Machine-learning estimates, not calculations

{"formula": "ZnO", "case": "Ga_{Zn}-K_{i} complex", "xc": "estimated HSE06", "Eb for EF at the VBM (energy cost of separating the pair) [eV]": -0.5}
{"formula": "Si", "case": "diffusion of Si-site Pt via Si vacancies, charge state +1", "xc": "ML-r2SCAN", "migration barrier [eV]": 1.41}
{"formula": "ZrO2", "sg": "P21/c", "case": "migration of the Ti interstitial, monoclinic, charge state +3", "xc": "ML-estimated r2SCAN", "migration barrier [eV]": 2.43}
{"formula": "diamond-cubic Ge", "sg": "Fd-3m", "case": "B on Ge's site next to interstitial Na", "xc": "surrogate HSE06", "Eb for neutral pair from neutral constituents (energy cost of separating the pair) [eV]": 1.01}